Predictions of a model fitted to DFT for materials that may not exist (not first-principles results).

Compound	Space group	Method	Bare conduction-electron plasma energy Ep [eV]
orthorhombic Ag6 Ba1 Ca5	#65	ML-DFT (r2SCAN)	4.81